Within ML-r²SCAN+rVV10, palladium(II) chloride (P2_1/c, no. 14) is found to have an elastic modulus c12 of 14 GPa.
Within ML-r²SCAN shifted to the HSE06 gap, Zn2Be6SrO9 (I-42m, no. 121) is found to have a refractive index at 589 nm (E ⊥ c) of 1.80.
Bi3Ta3TeO14 (Pm, no. 6) was studied in ML-r²SCAN shifted to the HSE06 gap, where its direct optical absorption onset E_onset at 10 μm⁻¹ equals 4.48 eV.
Within ML-DFT (r2SCAN), GaSiSbO6 (P42nm) is found to have a hole effective mass along c of 1.99 m_0.
Within ML-r²SCAN shifted to the HSE06 gap, NbO5V (Fddd, no. 70) is found to have an estimated excess of the optical onset over the energy gap of 0.386 eV.
ReYbY2O6 (Fm-3m, no. 225) was studied in ML-DFT (r2SCAN), where its imaginary part of the dielectric constant due to interband transitions at 5 eV equals 2.13.
Y3Hf10Sb3 (P-62m, no. 189) was studied in ML-DFT (r2SCAN), where its ħω_p (max) equals 2.86 eV.
Within ML-DFT (r2SCAN), the GaPtSbO6(110) surface (P4_2nm, no. 102) is found to have an estimated electronic band gap of the surface of 0.13 eV.